MoNi4 on top of 6H-SiC(000-1) | ML-r2SCAN with HSE06 band edges (remark: this method failed a lab check) | Schottky barrier Φn: 1.13 eV